ML estimates for real and hypothetical materials.

1. a-GaSiTe (atomic ratio Ga:Si:Te = 79:7:14): ML-r2SCAN+D3 (remark: a learned potential made the glass) formation energy per atom -0.36 eV per atom
2. W<sub>2</sub>CsO<sub>6</sub> in R3m, No. 160: ML-r2SCAN shear modulus 76 GPa
3. PdFeNa<sub>2</sub>F<sub>7</sub> in Imma, No. 74: ML-r2SCAN+U (remark: without LO-TO splitting) highest optical phonon frequency at Γ 572 1/cm
4. amorphous Sn36As34Se30: ML-r2SCAN (remark: a learned potential made the glass) static relative permittivity ε<sub>r</sub> 28.9
5. Zn2SiO4 in R-3, C on Si's site: an ML model of the study of a defect (r2SCAN, against HSE06's band edges) (remark: further charges may be stable) mid-gap defect formation energy in the most favourable chemical-potential limit 1.88 eV
6. ZnHf2O5 in Pnma, (100) surface, from the bulk band edges: ML-r2SCAN valence band maximum below the vacuum level 6.49 eV
7. Ca15Te2Se8S4O in I4/m: ML-r2SCAN and r2SCAN+rVV10 ion-clamped dielectric constant 5.11
8. a-BaAsSbTe (atomic ratio Ba:As:Sb:Te = 13:35:6:46): ML-r2SCAN+rVV10 (remark: a learned potential made the glass) formation energy per atom -0.20 eV per atom
9. Cs9AlGa2Te6O3 in P21/c, Cs on O's site: ML-r2SCAN with HSE06 band edges (remark: further charges may be stable) (0/+1) level relative to the valence band maximum 1.80 eV
10. Ra<sub>2</sub>La<sub>3</sub>PoBiO<sub>8</sub> in I222, No. 23: ML-HSE06 estimated bandgap energy 1.61 eV
11. Y<sub>2</sub>Ba<sub>2</sub>O<sub>5</sub> in C2/m, No. 12, S at the O position (SO), optimal growth conditions for forming the defect: ML-r2SCAN with HSE06 band edges (remark: further charges may be stable) formation energy for E<sub>F</sub> in the middle of the band gap 1.80 eV
12. a-Ti<sub>15.5</sub>Al<sub>8.3</sub>La<sub>7.9</sub>Si<sub>4.3</sub>O<sub>64</sub>: ML-r2SCAN (remark: a learned potential made the glass) static relative permittivity ε<sub>r</sub> 18.1
13. a-Zr–Al–O–N (26.7 at.% Zr, 9.4 at.% Al, 56.9 at.% O and 7 at.% N): ML-r2SCAN+rVV10 (remark: a learned potential made the glass) ρ 5.04 g/cm3
14. GeFeP in Pnma, No. 62: ML-r2SCAN α<sub>V</sub>/3 at 300 K 9.2 ×10⁻⁶ K⁻¹
15. AuRuTa<sub>2</sub> in Pmma, No. 51: ML-r2SCAN plasma energy ħω_p 4.70 eV
16. Sn<sub>7</sub>Sr<sub>16</sub>TeO<sub>32</sub> in P2/m, No. 10: ML-r2SCANh formation enthalpy -2.56 eV per atom